Machine-learning estimates, not calculations

formula; functional; remark; ideal work of separation (W_sep) [J/m^2]
rutile IrO₂(100) on a cubic LiCl(100) substrate; ML-estimated r2SCAN+rVV10; this method failed a lab check: work of separation; 0.89